Output of a DFT surrogate (not first-principles results)

When triclinic LiBeBO₃ [P1̄] is calculated with ML-PBE0, the electronic contribution to the dielectric constant is 2.5.
When CoAl(110) on La-ended La2SiO5(010) (X1 oxyorthosilicate structure) is calculated with ML-r2SCAN+rVV10 with HSE06 band edges, the n-type Schottky barrier height is 2.3 eV.
We ran ML-RPBE on the (0001) face of trigonal EuAl₂Ge₂ [P3̄m1] and found that its DFT-RPBE HCOO adsorption energy is -2.3 eV.
We ran ML-G0W0 with spin-orbit coupling on triclinic Cs₇K₃Li₁₄SmSb₉ [P1̄] (remark: 4f levels left out) and found that its estimated electronic band gap is 1.9 eV.
When a vacancy on the O sublattice in monoclinic Ba₃MgTaNbO₉ [C2/m] (in the growth that favours it most) is calculated with ML-r2SCAN with HSE06 band edges (remark: further charges may be stable), the E_form (EF at midgap) is -1.4 eV.
When a vacancy on the Cu sublattice in triclinic SmIn₂Ga₃Cu₄Te₁₀ [P1̄] (in the growth that favours it most) is calculated with ML-r2SCAN+rVV10 with HSE06 band edges (remark: further charges may be stable), the E_form (EF at midgap) is -0.1 eV.
We ran ML-r2SCAN on a crystalline HfPbC₂ gate electrode on HfO₂, interfacial oxygen 7 nm⁻² (remark: a learned potential made the glass; this method failed a lab check) and found that its Φm,eff is 4.1 eV.
We ran ML-r2SCAN+U on MgPtSnO6 [P42nm] and found that its bulk modulus is 180 GPa.